Neural-network predictions for possibly hypothetical materials (not first-principles results).

According to ML-DFT (r2SCAN), Hf<sub>3</sub>Sn on amorphous ZrO<sub>2</sub>, interfacial oxygen 4.5 nm⁻² (remark: a learned potential made the glass; this method failed a lab check) has an effective work function of 3.6 eV.

According to ML-DFT (r2SCAN), Au<sub>3</sub>Pt on amorphous HfSiO<sub>4</sub> (remark: a learned potential made the glass; this method failed a lab check) has an effective work function of 5.3 eV.

According to ML-DFT (r2SCAN), Ta<sub>3</sub>Ru on amorphous HfO<sub>2</sub> (remark: a learned potential made the glass; this method failed a lab check) has an effective work function of 3.8 eV.

According to ML-DFT (r2SCAN), Fe<sub>3</sub>Cr on amorphous SiO<sub>2</sub> (remark: a learned potential made the glass; this method failed a lab check) has an effective work function of 4.2 eV.

According to ML-DFT (r2SCAN), crystalline Hf3Ti on amorphous SiO2 (remark: a learned potential made the glass; this method failed a lab check) has an effective work function of 3.6 eV.

At the ML-DFT (r2SCAN) level, Tl<sub>3</sub>Mo on amorphous SiO<sub>2</sub> (remark: a learned potential made the glass; this method failed a lab check) shows an effective work function of 3.8 eV.

According to ML-DFT (r2SCAN), Fe<sub>3</sub>Ti on amorphous ZrO<sub>2</sub> (remark: a learned potential made the glass; this method failed a lab check) has an effective work function of 4.0 eV.

According to ML-DFT (r2SCAN), LaRu on amorphous HfO<sub>2</sub> (remark: a learned potential made the glass; this method failed a lab check) has an effective work function of 3.3 eV.